At the ML-HSE level, PdSrO₃ (P6₃22) shows a predicted electronic band gap of 3.33 eV.
At the ML-HSE level, AmAc₅N₆ (C2/m) shows a predicted electronic band gap of 0.14 eV.
According to ML-HSE, La2Hf10Si9Ni4Ge (P3m1) has a predicted electronic band gap of 0.00 eV.
At the ML-HSE level, Zn2Ga3SiAg6 (P-4) shows a predicted electronic band gap of 0.00 eV.
According to ML-HSE, B15H20Br4 (C2/m) has a predicted electronic band gap of 4.94 eV.
At the ML-HSE level, LaAlO₄ (Cmmm) shows a predicted electronic band gap of 3.60 eV.
According to ML-HSE, NbTa₂PaRb₄O₁₂ (P1̄) has a predicted electronic band gap of 4.38 eV.
At the ML-HSE level, Ho3GaS6 (Cmc21) (remark: 4f levels left out) shows a predicted electronic band gap of 3.05 eV.
According to ML-HSE, MoRbBr₆ (C2/c) has a predicted electronic band gap of 0.73 eV.
At the ML-HSE level, Er7TmAg8Ge8 (Cm) (remark: 4f levels left out) shows a predicted electronic band gap of 0.00 eV.
At the ML-HSE level, C12H14CoN4O4S2 (P-1) shows a predicted electronic band gap of 3.32 eV.
According to ML-GW (G0W0@r2SCAN), BaU2O6 (Pnma) has a predicted electronic band gap of 2.79 eV.
At the ML-HSE level, SnMnMg₂Se₅ (Cmc2₁) shows a predicted electronic band gap of 0.24 eV.
According to ML-HSE, BiRuO3 (Cc) has a predicted electronic band gap of 0.78 eV.
At the ML-HSE level, Na₃Rb₂H₅S₅ (R3m) shows a predicted electronic band gap of 4.19 eV.
At the ML-HSE level, CaCd2B6O12 (P1) shows a predicted electronic band gap of 5.44 eV.